Rough figures, taken from calculations and perturbed at random

Formula  Space group  Case  Theory  Remark  Result
GeO2  -  B in interstitial configuration carrying total charge +3, α-quartz  approximate r2SCAN  r2SCAN's barrier changed by +0.32 eV from the smaller supercell to the larger, so it may not be converged in the cell's size  long-range migration barrier (along [0 0 1]) 1.46 eV
fluorite-type CoSi2  -  H interstitial  approximate r2SCAN  -  migration energy (in all three dimensions) 0.79 eV
WSe2  P63/mmc  interstitially diffusing Fe in the +1 charge state, bulk 2H, unpaired electrons: 3  approximate r2SCAN  -  migration barrier (within the (0 0 1) plane) 0.38 eV
zinc-blende CdTe  -  H interstitial [+1]  approximate r2SCAN  -  migration barrier (in all three dimensions) 1.08 eV
SiC  -  Ga_Si + V_Si complex in the -2 charge state, 3C, unpaired electrons: 3  approximate r2SCAN  The lowest form has the vacancy as far from the guest as the definition allows, so they may repel, and be kept together only by the definition; If the spin changes on the way, to 1 unpaired electrons, the barrier in r2SCAN could be as low as 3.69 eV; If the spin changes on the way, to 1 unpaired electrons, the barrier in HSE06 could be as low as 3.60 eV  diffusion barrier (in all three dimensions) 4.13 eV
GaAs  -  B on the Ga site paired with a Ga vacancy with charge -3, zinc-blende  approximate r2SCAN  -  migration barrier (in all three dimensions) 2.94 eV
Si2N2O  -  Cl interstitial in the -1 charge state, orthorhombic  approximate HSE06  -  migration barrier (along [0 0 1]) 0.93 eV
ZrSiO4  -  +1 state of diffusing F interstitials, zircon-type  approximate r2SCAN  At the highest saddle the closed shell isn't the lowest electronic state  migration barrier (along [0 1 0]) 1.57 eV